Surrogate-model predictions

film of Pm-3m TiIr3 (100) on P63mc BeO (10-10) by ML-predicted r2SCAN+rVV10 (remark: this method failed a lab check: work of separation) → work of separation 1.63 J/m²
film of P63/mmc Re (0001) on Pnma Ni3B (010) by ML-predicted r2SCAN+rVV10 → work of separation 5.19 J/m²
film of Fm-3m Ag (100) on P-3m1 Hf2N2S (0001) by ML-predicted r2SCAN+rVV10 (remark: this method failed a lab check: work of separation) → work of separation 1.2 J/m²
film of Pm-3m TmAu (100) on Pm-3m BaSnO3 (110) by ML-predicted r2SCAN+rVV10 (remark: this method failed a lab check: work of separation) → work of separation 3.5 J/m²
film of I4/m Ti5Te4 (110) on P63/mmc WSe2 (0001) by ML-predicted r2SCAN+rVV10 (remark: this method failed a lab check: work of separation) → work of separation 0.3 J/m²
film of Pm-3m SrHg (110) on I4/mmm Tb2O2Te (103) by ML-predicted r2SCAN+rVV10 (remark: this method failed a lab check: work of separation) → work of separation 1.06 J/m²
film of P4/nmm BaHCl (001) on P63/mmc SrAgP (10-12) by ML-predicted r2SCAN+rVV10 → work of separation 0.58 J/m²
Cmcm ScSi(111) on P63/mmc Tm(0001) by ML-predicted r2SCAN+rVV10 → work of separation 2.49 J/m²
film of Pbam Ti9Se2 (010) on P-421m BaS3 (001) by ML-predicted r2SCAN+rVV10 (remark: this method failed a lab check: work of separation) → work of separation 2.49 J/m²
film of P-3m1 Zr5Te6 (11-20) on Ama2 Sr2SnS4 (100) by ML-predicted r2SCAN+rVV10 (remark: this method failed a lab check: work of separation) → work of separation 0.98 J/m²
CuPd (110) on top of Ca-terminated CaZrO3 (010) by ML-predicted r2SCAN+rVV10 (remark: this method failed a lab check: a work of adhesion's change between two substrates) → work of separation 1.18 J/m²
film of Fm-3m Co (100) on P-3m1 Pr2O2S (0001) by ML-predicted r2SCAN+rVV10 (remark: this method failed a lab check: work of separation) → work of separation 1.48 J/m²
film of Pm-3m SrHg (110) on P213 RuSi (110) by ML-predicted r2SCAN+rVV10 (remark: this method failed a lab check: work of separation) → work of separation 2.21 J/m²
film of Fm-3m LaMg3 (100) on Fm-3m CaSe (100) by ML-predicted r2SCAN+rVV10 (remark: this method failed a lab check: work of separation) → work of separation 0.63 J/m²
film of Pm-3m HoMg (110) on C2/c GdNbO4 (010) by ML-predicted r2SCAN+rVV10 (remark: this method failed a lab check: work of separation) → work of separation 1.57 J/m²
Fd-3m C(111) on R-3m NaYS2(0001) by ML-predicted r2SCAN+rVV10 → work of separation 0.58 J/m²